Approximate values from a learned model for known or invented materials.

formula  theory  remark  ΔE_form [eV per atom]
glassy hafnium tantalum silicon oxide (Ta/(Hf+Ta+Si) = 0.46, Si/(Hf+Ta+Si) = 0.06)  ML-r2SCAN+rVV10  a learned potential made the glass  -3.3